Sr2Cu4PtSn3 (P-4m2) by ML-r2SCAN -> interband ε2 (1.25 eV) 21.0
Pd₃AuHf₈ (P4/mmm) by ML-r2SCAN -> interband ε2 (1.25 eV) 26.4
Ba3Ca3Sc2Al20Se2 (P3m1) by ML-r2SCAN -> interband ε2 (1.25 eV) 33.9
Mg₂Ge (magnesium germanide) (P4/nmm) by ML-r2SCAN -> interband ε2 (1.25 eV) 2.77
TiNbSi (P-62m) by ML-r2SCAN -> interband ε2 (1.25 eV) 38.0
Cu₉Mg₂Ce (R3c) by ML-r2SCAN -> interband ε2 (1.25 eV) 33.9
Ni₃Zr₄As₈ (P4̄m2) by ML-r2SCAN -> interband ε2 (1.25 eV) 32.8
Ga₁₁PtCa (C2/m) by ML-r2SCAN -> interband ε2 (1.25 eV) 64
YRu2Ga2B (P4/mmm) by ML-r2SCAN -> interband ε2 (1.25 eV) 21.7
Sc2CuAl3 (R-3m) by ML-r2SCAN -> interband ε2 (1.25 eV) 21.1
Er₃SiTeSe (P1) by ML-r2SCAN -> interband ε2 (1.25 eV) 4.71
Pd₇In₂Ba₂ (C2/m) by ML-r2SCAN -> interband ε2 (1.25 eV) 20.4
BaNi2As2 (I4/mmm) by ML-r2SCAN -> interband ε2 (1.25 eV) 10.1
Ca₆YVGeRh₁₀ (I4̄2m) by ML-r2SCAN -> interband ε2 (1.25 eV) 29.2
CoHf₂ (I4/mcm) by ML-r2SCAN -> interband ε2 (1.25 eV) 38.0
Au₅Zr₄P (P4/mmm) by ML-r2SCAN -> interband ε2 (1.25 eV) 25.6
Ta2PtS6 (C2/m) by ML-r2SCAN+rVV10 -> interband ε2 (1.25 eV) 3.47
AgNiIn₂Ca₂ (P3m1) by ML-r2SCAN -> interband ε2 (1.25 eV) 22.5
La3YCo4Sn4Rh12 (F-43m) by ML-r2SCAN -> interband ε2 (1.25 eV) 33.9
In₆Sc₂Y (I4/m) by ML-r2SCAN -> interband ε2 (1.25 eV) 35.3
GaZn₂Ir₄Fe (P4/mmm) by ML-r2SCAN -> interband ε2 (1.25 eV) 18.4
Zn₂Ni₅Ta (I4/mmm) by ML-r2SCAN -> interband ε2 (1.25 eV) 38.1
Zr3AuB (P-6) by ML-r2SCAN -> interband ε2 (1.25 eV) 32.0
Sn₄Au₄Ti₃ (Cmce) by ML-r2SCAN -> interband ε2 (1.25 eV) 33.3